Properties predicted by machine learning (not calculations).

At the ML-r²SCAN level, Y3NiAg2In3 (P-62m, #189) shows a Q_LSP (−ε′/ε″) at 633 nm of 0.09. At the ML-r²SCAN level, HfZr2ZnGa9Ag2 (P-4m2, #115) shows a Q_LSP (−ε′/ε″) at 633 nm of 0.02. At the ML-r²SCAN level, La5Sc4Ba4 (I4/m, #87) shows a Q_LSP (−ε′/ε″) at 633 nm of 0.44. At the ML-r²SCAN level, YbTi5Fe5H12C (P6/mmm) shows a Q_LSP (−ε′/ε″) at 633 nm of 0.02.